Approximate values: calculated results with some random noise added.

Within the approximate r2SCAN (Ansatz, relaxing) approximation, the segregation energy normalised per defect for a Σ19(331) CSL boundary in Cu with Si solute in interstitial void 1 takes the value about 0.28 eV.
For Be substituting for Al or Ga at the Al₀.₂₅Ga₀.₇₅As/GaAs(001) interface (1.56×10¹⁴ cm⁻²), approximate hybrid DFT (HSE06) gives the energy at the Ga site in bulk GaAs relative to the main interface site as -0.1 eV.
With approximate r2SCAN+rVV10, the work of separation for MgPSe₃(0001)/trigonal GeO₂(101̄0) is 0.15 J/m2.
Note that the approximate HSE06+SOC ΔE_c (second layer relative to the first layer) for the interface of Cd₀.₀₆₂₅Zn₀.₉₃₇₅S with Zn₀.₉₃₇₅Mg₀.₀₆₂₅S₀.₃₁₂₅Se₀.₆₈₇₅, strained to ZnS₀.₉₃₇₅Te₀.₀₆₂₅ (001) is about 0.2 eV.
For the highest TS energy among impurity hops of Te migration by the vacancy mechanism in SiC (P63mc, 4H, on Si's site, paired with a vacancy of Si, charge +1, unpaired electrons: 1), approximate DFT (r2SCAN) yields about 5.0 eV.
For the three-dimensional migration energy for interstitial Mo diffusion in cubic GaAs (F4̄3m, zinc-blende, neutral charge state) (remark: If the spin changes on the way, to 4 unpaired electrons, the barrier in r2SCAN could be as low as 1.26 eV; If the spin changes on the way, to 4 unpaired electrons, the barrier in HSE06 could be as low as 1.27 eV; If the spin changes on the way, to 2 unpaired electrons, the barrier in r2SCAN in the smaller cell could be as low as 1.69 eV), the approximate DFT (r2SCAN) value is about 2.2 eV.
The entry for the P-on-As substitutional defect at the interface of AlAs on (001)-oriented GaAs (1.56×10¹⁴ cm⁻²) records the approximate hybrid DFT (HSE06) dopant energy at the interface relative to that in bulk GaAs as -0.1 eV.
The energy change on moving the impurity from the main interface site to the Ga site in the first atomic layer of GaN obtained with approximate DFT (r2SCAN) for Fe substituting for Al or Ga at the AlN/GaN(0001) interface (2.85×10¹⁴ cm⁻²) is 0.1 eV.
Entry for the As-on-P substitutional defect at the interface of In₀.₅Al₀.₅P on (001)-oriented In₀.₅Ga₀.₅P (1.55×10¹⁴ cm⁻²): approximate hybrid DFT (HSE06) dopant energy at the interface relative to that in bulk In₀.₅Ga₀.₅P = 0.0 eV.
In the case of an interstitial fluorine atom at the interface of AlAs grown on (001)-oriented GaAs (1.56×10¹⁴ cm⁻²), the dopant energy at the interface relative to that in bulk GaAs from approximate hybrid DFT (HSE06) is -0.82 eV.
Within approximate hybrid DFT (HSE06), the binding energy for E_F = E_v + E_g/2 (> 0 is attractive) for interstitial H next to interstitial H in monoclinic HfO2 (P21/c) comes to -0.27 eV.
Here the E_m along [0 1 0] for migration of the Cl(O)–V(O) pair in monoclinic Al₂O₃ (C2/m, θ-phase, 3+ charge state) is given by approximate DFT (r2SCAN) as 2.27 eV.
Question: For P63mc AlN(11-20) on I4/mmm Ba4As2O(001), what is the ΔE_c (film relative to the substrate) in approximate r2SCAN+rVV10 with HSE06 band edges? Answer: 1.74 eV.
Next is a vacancy of B next to interstitial H in BN (F-43m), where approximate DFT (r2SCAN) puts the charge-state transition level (−1/−2) referenced to the VBM at 1.61 eV.
With approximate hybrid DFT (HSE06), the binding energy for neutral pair from neutral constituents (> 0 is attractive) for a complex of a Ga-for-Sn substitution and a Na-for-Sn substitution in α-SnO is about 0.4 eV.
